ML estimates

ML-r²SCAN+U+rVV10 shifted to the HSE06 gap run on TlRbCoCl4 (P21/m) finished: onset of direct absorption at 10 per μm = 5.08 eV
ML-r²SCAN shifted to the HSE06 gap run on CdFeCa2F8 (P21/m) finished: onset of direct absorption at 10 per μm = 7.30 eV
ML-r²SCAN shifted to the HSE06 gap run on BiYO3 (C2) finished: onset of direct absorption at 10 per μm = 4.61 eV
ML-r²SCAN shifted to the HSE06 gap run on Ba3(AsO4)2 (R-3m) finished: onset of direct absorption at 10 per μm = 7.06 eV
ML-r²SCAN shifted to the HSE06 gap run on NpIn2CaF8 (Pmmm) finished: onset of direct absorption at 10 per μm = 2.89 eV
ML-r²SCAN+rVV10 shifted to the HSE06 gap run on C24H24SnN6O8Te2 (P-1) finished: onset of direct absorption at 10 per μm = 3.26 eV
ML-r²SCAN+rVV10 shifted to the HSE06 gap run on C20H22F4O6Se2 (C2) finished: onset of direct absorption at 10 per μm = 4.84 eV
ML-r²SCAN+rVV10 shifted to the HSE06 gap run on Tl3YSi3H6I12 (P-1) finished: onset of direct absorption at 10 per μm = 3.97 eV
ML-r²SCAN shifted to the HSE06 gap run on O (Pnnm) finished: onset of direct absorption at 10 per μm = 5.68 eV
ML-r²SCAN+rVV10 shifted to the HSE06 gap run on C11H6ClO3P (P-1) finished: onset of direct absorption at 10 per μm = 4.46 eV
ML-r²SCAN shifted to the HSE06 gap run on Zr2AcLiN4 (Cmcm) finished: onset of direct absorption at 10 per μm = 2.40 eV
ML-r²SCAN+rVV10 shifted to the HSE06 gap run on AgCeSrTe3 (Pnma) finished: onset of direct absorption at 10 per μm = 3.15 eV